Estimates for ideal, clean interfaces

[surrogate r2SCAN+rVV10] cobalt distannide (110)/titanium disilicide (001) [Cmcm]: separation work = 2.04 J/m^2
[surrogate r2SCAN+rVV10] Cccm SrGa2Te4(010) on P63mc ZnO(0001)A: separation work = 1.04 J/m^2
[surrogate r2SCAN+rVV10] tantalum monoboride (010)/Co2MnSn(100): separation work = 5.32 J/m^2
[surrogate r2SCAN+rVV10] ZrRh3(110)/niobium(110): separation work = 5.07 J/m^2
[surrogate r2SCAN+rVV10] silicon triboride (010)/chromium disilicide (10-10): separation work = 3.08 J/m^2
[surrogate r2SCAN+rVV10] NdMg2(111)/strontium selenide (100) (remark: this method failed a lab check: work of separation): separation work = 0.82 J/m^2
[surrogate r2SCAN+rVV10] cobalt monoboride (210)/MgMoN2(10-10) (remark: this method failed a lab check: work of separation): separation work = 2.01 J/m^2
[surrogate r2SCAN+rVV10] F-43m GaAs(111)B on F-43m AlAs(111)B: separation work = 1.58 J/m^2
[surrogate r2SCAN+rVV10] P6/mmm HfB2(11-20) on Pm-3m ZrIr3(110): separation work = 5.53 J/m^2
[surrogate r2SCAN+rVV10] KSmS2(0001)/CaZnF4(112): separation work = 0.31 J/m^2
[surrogate r2SCAN+rVV10] Fm-3m SrCl2(110) on Pnma Sr3GeO(100): separation work = 0.75 J/m^2
[surrogate r2SCAN+rVV10] ruthenium(0001)/cesium bromide (110) (remark: this method failed a lab check: work of separation): separation work = 0.63 J/m^2
[surrogate r2SCAN+rVV10] tungsten carbide (11-20)/zinc tin antimonide (110) (remark: this method failed a lab check: work of separation): separation work = 2.04 J/m^2
[surrogate r2SCAN+rVV10] YPt3(100)/iridium oxide (101): separation work = 3 J/m^2
[surrogate r2SCAN+rVV10] cobalt monogermanide (100)/strontium oxide (100) (remark: this method failed a lab check: work of separation): separation work = 1.21 J/m^2
[surrogate r2SCAN+rVV10] titanium aluminum carbide 312 (0001)/SrGeTeO6(11-20) (remark: this method failed a lab check: work of separation): separation work = 5.38 J/m^2
[surrogate r2SCAN+rVV10] Cmmm Nb5B6(010) on I4/mmm ZrAl3(101): separation work = 4.17 J/m^2
[surrogate r2SCAN+rVV10] Ta3B2(100)/platinum(100): separation work = 6.05 J/m^2
[surrogate r2SCAN+rVV10] Pbam Ru5Si3(110) on I4/mcm BaTe2(112) (remark: this method failed a lab check: work of separation): separation work = 1.97 J/m^2
[surrogate r2SCAN+rVV10] cadmium(0001)/titanium monosilicide (210) interface (remark: this method has passed no lab check, and failed one on pairs that react): ideal work of separation (W_sep) = 1.39 J/m^2
[surrogate r2SCAN+rVV10] LaMg3(110)/TiRe(110): separation work = 2.98 J/m^2
[surrogate r2SCAN+rVV10] ruthenium diboride (100)/HfRu(111): separation work = 5.03 J/m^2
[surrogate r2SCAN+rVV10] Fm-3m Ag(110) on P3221 SiO2(10-10) (remark: this method failed a lab check: work of separation): separation work = 1.43 J/m^2
[surrogate r2SCAN+rVV10] ruthenium aluminide (100)/lanthanum oxysulfide (0001) (remark: this method failed a lab check: work of separation): separation work = 1.89 J/m^2